Estimates for ideal, clean interfaces

- L10 MnPt (101) grown on rhombohedral Bi (01-12): ML-r²SCAN+rVV10 work of separation per unit area 1.7 J m-2
- tetragonal Nb4N5 (001) grown on A15 Cr3Si (100): ML-r²SCAN+rVV10 work of separation per unit area 3.3 J m-2
- tetragonal ZrAl3 (001) grown on tetragonal TiAl3 (001): ML-r²SCAN+rVV10 work of separation per unit area 4.3 J m-2
- CrB-type TaB (111) grown on tetragonal TiAl (101): ML-r²SCAN+rVV10 work of separation per unit area 4.1 J m-2
- cubic HoTl (110) grown on scheelite CaWO4 (001): ML-r²SCAN+rVV10 (remark: this method failed a lab check: work of separation) work of separation per unit area 1.3 J m-2
- cubic TiN (100) grown on β-W (110): ML-r²SCAN+rVV10 work of separation per unit area 2.7 J m-2
- tetragonal PbF4 (001) grown on tetragonal GeO2 (100): ML-r²SCAN+rVV10 work of separation per unit area 0.6 J m-2
- cubic KCl (100) grown on cubic CaS (100): ML-r²SCAN+rVV10 work of separation per unit area 0.3 J m-2
- Fm-3m Co2MnGe(111) on P63/mmc Dy(0001): ML-r²SCAN+rVV10 work of separation per unit area 3.7 J m-2
- rock-salt NaI (100) grown on tetragonal PrOI (001): ML-r²SCAN+rVV10 work of separation per unit area 0.2 J m-2
- rock-salt HoS (100) grown on ZrSi2-type HfGe2 (001): ML-r²SCAN+rVV10 work of separation per unit area 1.5 J m-2
- Cmcm Pd3Te2(110) on I4/mmm Ba2ZnN2(101): ML-r²SCAN+rVV10 (remark: this method failed a lab check: work of separation) work of separation per unit area 1.2 J m-2
- Cmcm TiSi2(021) on F-43m GaN(110): ML-r²SCAN+rVV10 (remark: this method failed a lab check: work of separation) work of separation per unit area 2.1 J m-2
- bcc Ra (110) grown on cubic LiBr (100): ML-r²SCAN+rVV10 (remark: this method failed a lab check: work of separation) work of separation per unit area 0.3 J m-2
- tetragonal Sn (100) grown on fcc Rh (100): ML-r²SCAN+rVV10 work of separation per unit area 3.6 J m-2
- CsCl-type NdHg (100) grown on hexagonal TaS2 (0001): ML-r²SCAN+rVV10 work of separation per unit area 2.5 J m-2
- F-43m GaAs(110) on P4/nmm ThOSe(001): ML-r²SCAN+rVV10 work of separation per unit area 0.2 J m-2
- Pnnm Pd2B(010) on P63/mmc Ti3SiC2(10-12): ML-r²SCAN+rVV10 work of separation per unit area 3.1 J m-2
- Li (110) on TiO2 (110) (brookite type): ML-r²SCAN+rVV10 (remark: this method failed a lab check: a work of adhesion's change between two substrates) interface separation energy 2.6 J m-2
- fcc Cu (110) grown on rhombohedral GeTe (11-20): ML-r²SCAN+rVV10 (remark: this method failed a lab check: work of separation) work of separation per unit area 1.9 J m-2
- Fm-3m AgBr(110) on F-43m ScAuSn(110): ML-r²SCAN+rVV10 work of separation per unit area 1.3 J m-2
- Fd-3m Ge(111) on Fm-3m ZrO2(110): ML-r²SCAN+rVV10 work of separation per unit area 1.2 J m-2
- Cmcm Hf3AlN(001) on Fm-3m Mg2Si(110): ML-r²SCAN+rVV10 (remark: this method failed a lab check: work of separation) work of separation per unit area 2.1 J m-2
- Pm-3m YPt3(100) on I4/mmm SrGa4(112): ML-r²SCAN+rVV10 work of separation per unit area 3.5 J m-2